Crystal, Functional, Remark, ΦBn [eV]
ScB12 on AlGaN2(10-10), ML-r²SCAN with HSE06 band edges, this method failed a lab check, 1.59
HfB2–AlN(10-10) interface, ML-r²SCAN with HSE06 band edges, this method failed a lab check, 2.63
Ti2Pd3–AlN(0001) interface, ML-r²SCAN with HSE06 band edges, this method failed a lab check, 2.88
AuSb2–InGaP2(110) interface, ML-r²SCAN with HSE06 band edges, this method failed a lab check, 1.00
Pt2Ga3–GaAs(100) interface, ML-r²SCAN with HSE06 band edges, this method failed a lab check, 0.74
CaAg–InAs(100) interface, ML-r²SCAN with HSE06 band edges, this method failed a lab check, -0.77
IrSn–ZnSe(110) interface, ML-r²SCAN with HSE06 band edges, this method failed a lab check, 1.12
OsB2 on SiGe(001), ML-r²SCAN with HSE06 band edges, this method failed a lab check, 0.70
C49-TiSi2–β-Ga2O3(001) interface, ML-r²SCAN with HSE06 band edges, this method failed a lab check, 0.02
Hf5Si3–N-terminated diamond(100) interface, ML-r²SCAN with HSE06 band edges, this method failed a lab check, 3.41
Nb3Ge–AlGaAs2(001) interface, ML-r²SCAN with HSE06 band edges, this method failed a lab check, 0.86
V–AlN(000-1) interface, ML-r²SCAN with HSE06 band edges, this method failed a lab check, 1.61
Be5Au–N-terminated diamond(110) interface, ML-r²SCAN with HSE06 band edges, this method failed a lab check, 2.31
HfMo2–InP(100) interface, ML-r²SCAN with HSE06 band edges, this method failed a lab check, 0.31
VNi2Ga–GaN(0001) interface, ML-r²SCAN with HSE06 band edges, this method failed a lab check, 0.81
Pt3Pb–β-Ga2O3(001) interface, ML-r²SCAN with HSE06 band edges, this method failed a lab check, 1.16